Machine-learning estimates, not calculations

Calculations on Hf substituting for Zn paired with interstitial H in zinc-blende ZnSe in F-43m with ML-estimated HSE06 yield a pair binding energy (Hf_Zn(+2) + H_i(+1) → Hf_Zn–H_i(+3)) of -0.65 eV. Calculations on the Be_Ge-Na_Ge pair in α-quartz GeO2 in P3121 with surrogate HSE06 yield a charge-conserving binding energy for Be_Ge(0) + Na_Ge(-1) → Be_Ge–Na_Ge(-1) of 2.49 eV. With ML-estimated HSE06, we obtain for the La_Ga-Ti_Ga complex in beta-Ga2O3 (remark: shallow levels aren't counted) a ε(+1/0) above the valence band maximum of 3.67 eV. Calculations on Mg occupying one Si site as a nearest neighbour of the N interstitial in 4H-SiC in P63mc with ML-HSE06 yield a binding energy (positive if they attract) (between neutral defects) of 2.4 eV. With ML-predicted HSE06, we obtain for the H interstitial and Cr at an interstitial site on neighbouring sites in wurtzite GaN a binding energy when E_F lies at the conduction band's bottom of 1.14 eV. With surrogate HSE06, we obtain for Sn on Hf's site next to interstitial H in monoclinic HfO2 (remark: shallow levels aren't counted) a E(-1/-3) − E_VBM of 4.81 eV. Calculations on silicon at a nitrogen site next to zinc at an aluminum site in w-AlN with ML-estimated HSE06 yield a complex binding energy, Si_N(+2) + Zn_Al(0) → Si_N–Zn_Al(+2) of 2.99 eV. With ML-predicted r2SCAN, we obtain for Cd_int^+2 in Si in Fd-3m (diamond-cubic) a migration enthalpy of 0.57 eV.